Estimated by a model fitted to DFT

[ML-HSE06] α-Al2O3, P_Al-Ti_Al complex: stabilization energy of the pair in P_Al(-2) + Ti_Al(0) → P_Al–Ti_Al(-2) = 0.95 eV
[ML-HSE06] wurtzite ZnO, F on O's site next to Zr on Zn's site: association energy for F_O(+1) + Zr_Zn(+2) + 2 e⁻ → F_O–Zr_Zn(+1) = -0.73 eV
[ML-estimated HSE06] bulk 2H-MoS2, substitutional Se on the S site next to one Cu atom in an interstitial position: binding energy (positive if they attract) (Fermi level at mid-gap) = 0 eV
[surrogate HSE06] 2H-WSe2 in P63/mmc, P_Se-Si_W complex: binding energy (attraction positive) for P_Se(0) + Si_W(0) → P_Se–Si_W(0) = 0.2 eV
[ML-HSE06] wurtzite BeO, single Ca atom replacing Be adjacent to one Zr atom in place of a host Be atom: binding energy for E_F pinned at mid-gap = 0.28 eV
[estimated HSE06] wurtzite GaN in P63mc, Mn on the Ga site paired with Zr replacing a Ga atom: binding energy (positive if they attract) (between neutral defects) = 2.21 eV
[surrogate HSE06] monoclinic HfO2 in P21/c, Ag on Hf's site next to Ba on Hf's site: charge-conserving binding energy for Ag_Hf(-1) + Ba_Hf(-1) → Ag_Hf–Ba_Hf(-2) = 1.4 eV
[surrogate HSE06] diamond cubic Si, 1NN complex of Cl at an interstitial site with B at a site normally held by Si: complex binding energy with E_F at the valence band's top = 0.77 eV
[ML-predicted HSE06] InGaZnO4 in P2/m, complex of a La_Ga substitution and Na at a Zn site, an ordered alloy: equilibrium binding energy at mid-gap = 0.1 eV
[surrogate HSE06] HfZrO4 in Pc, Lu in place of one Hf atom paired with Ta substituting for Hf, an ordered alloy: binding energy of the complex formed via Lu_Hf(-1) + Ta_Hf(0) → Lu_Hf–Ta_Hf(-1) = 0.05 eV
[ML-HSE06] zinc-blende InP in F-43m, O at an interstitial site with interstitial Ni as its nearest neighbour: binding energy (Fermi level at the conduction band's bottom) = 0.34 eV
[surrogate DFT-HSE06] β-Si3N4 in P63/m, interstitial H next to interstitial vanadium (V, which isn't a vacancy): binding energy of the complex (positive = bound) for Hᵢ⁺ + vanadiumᵢ⁺ -> (Hᵢ–vanadiumᵢ)²⁺ = -0.35 eV
[ML-predicted HSE06] β-Ga2O3 in C2/m, nearest-neighbor pair of Lu replacing a Ga atom and Fe in place of one Ga atom: binding energy for all-neutral constituents = 0.05 eV
[ML-HSE06] monoclinic ZrO2, nearest-neighbor pair of an extra, interstitial N atom and Ca replacing a Zr atom: binding energy of the complex formed via Ca_Zr(-2) + N_i(+1) → Ca_Zr–N_i(-1) = 1.03 eV
[estimated HSE06] zinc-blende BAs, Mo on B's site next to S on As's site: binding energy of the +1 complex = 0.86 eV
[ML-estimated HSE06] cubic ZnSe, Ba substituting for Zn next to the Ti_Zn substitutional defect: complex binding energy, Ba_Zn(0) + Ti_Zn(+1) → Ba_Zn–Ti_Zn(+1) = 0.15 eV